# Values estimated by a neural network

glassy Si₀.₄₄Sc₀.₃₁Al₀.₂₅O₁.₇₂; ML-r2SCAN (remark: a learned potential made the glass); formation energy: -3.2 eV/atom
glassy AlGeScOxNy (Al:Ge:Sc = 43:40:17, O:N = 86:14); ML-r2SCAN (remark: a learned potential made the glass); formation energy: -2.5 eV/atom
amorphous Si51Mg49 oxynitride with 21% N; ML-r2SCAN (remark: a learned potential made the glass); formation energy: -2.5 eV/atom
amorphous Al83Sc17 oxide; ML-r2SCAN (remark: a learned potential made the glass); formation energy: -3.2 eV/atom